# Values estimated by a neural network for known or invented materials

We ran ML-r²SCAN on Sr2MgAg2 (C2/c) (remark: without LO-TO splitting) and found that its top optical phonon is 192 cm⁻¹.
We ran ML-r²SCAN on Sr2MgIn3Sn4 (P63mc) (remark: without LO-TO splitting) and found that its top optical phonon is 204 cm⁻¹.
When La<sub>6</sub>AmO<sub>12</sub> (R-3, no. 148) is calculated with ML-r2SCAN+U (remark: without LO-TO splitting), the top optical phonon is 613 cm⁻¹.
When Na<sub>3</sub>PaF<sub>8</sub> (I4/mmm, no. 139) is calculated with ML-r²SCAN (remark: without LO-TO splitting), the top optical phonon is 511 cm⁻¹.